ML estimates for possibly hypothetical materials (not calculations)

ML-r²SCAN shifted to the HSE06 gap run on CsGa(CO3)2 (R-3) finished: refractive index at long wavelengths = 1.64
ML-r²SCAN+rVV10 shifted to the HSE06 gap run on CHAuN7 (P212121) finished: refractive index at long wavelengths = 2.06
ML-r²SCAN+U shifted to the HSE06 gap run on La3CoO6 (Cmc21) finished: refractive index at long wavelengths = 2.01
ML-r²SCAN+rVV10 shifted to the HSE06 gap run on CsScSnSe4 (P21/m) finished: refractive index at long wavelengths = 2.45